formula  theory  remark  form. energy [eV atom⁻¹]
amorphous Si66Al34 oxynitride with 37% N  ML-DFT (r2SCAN)  a learned potential made the glass  -2.20
amorphous Sb7Ge5Ga8Te80  ML-r²SCAN+D3  a learned potential made the glass  0.01
a-Ge29Si7Se64  ML-r²SCAN+D3  a learned potential made the glass  -0.22
a-Si23Te22Se55  ML-r²SCAN+D3  a learned potential made the glass  -0.23
a-Ge34Si8Se27S31  ML-r²SCAN+D3  a learned potential made the glass  -0.27
a-Ge19Sb16Te22Se43  ML-r²SCAN+D3  a learned potential made the glass  -0.11
amorphous 57.1SiO2·27.1Y2O3·15.7Sc2O3  ML-DFT (r2SCAN)  a learned potential made the glass  -3.43
a-Ga58Si14As13Se15  ML-r²SCAN+D3  a learned potential made the glass  -0.34
amorphous 44.6SiO2·30.9MgO·14.3Ta2O5·10.3TiO2  ML-DFT (r2SCAN)  a learned potential made the glass  -2.95
amorphous 62.1SiO2·25.5La2O3·12.4Al2O3  ML-DFT (r2SCAN)  a learned potential made the glass  -3.30
a-Al13As22Te65  ML-r²SCAN+D3  a learned potential made the glass  -0.03
a-Sb36S64  ML-r²SCAN+D3  a learned potential made the glass  -0.20
a-(GeO2)0.9(MgO)0.1  ML-DFT (r2SCAN)  a learned potential made the glass  -2.16
a-(Al2O3)0.82(Y2O3)0.18  ML-DFT (r2SCAN)  a learned potential made the glass  -3.25
a-Ge40Si13As10Se29S8  ML-r²SCAN+D3  a learned potential made the glass  -0.09
a-Si0.78Y0.22O1.725N0.11  ML-DFT (r2SCAN)  a learned potential made the glass  -2.96
amorphous 67.5SiO2·27.2Al2O3·5.3La2O3  ML-DFT (r2SCAN)  a learned potential made the glass  -3.06
amorphous Ti74S17Y9 oxide  ML-DFT (r2SCAN)  a learned potential made the glass  -2.76
a-Si0.85Ta0.15O1.038N0.692  ML-DFT (r2SCAN)  a learned potential made the glass  -2.05
amorphous Ge17Sb10Se58S15  ML-r²SCAN+D3  a learned potential made the glass  -0.14
amorphous 22.1La2O3·38.6MgO·15.9Al2O3·23.4SiO2  ML-DFT (r2SCAN)  a learned potential made the glass  -3.25
amorphous Si55Mg35Ti10 oxynitride with 38% N  ML-DFT (r2SCAN)  a learned potential made the glass  -2.21
a-Ge11Si15Se74  ML-r²SCAN+D3  a learned potential made the glass  -0.23
amorphous Al57Mn32Sc11 oxynitride with 30% N  ML-DFT (r2SCAN)  a learned potential made the glass  -2.32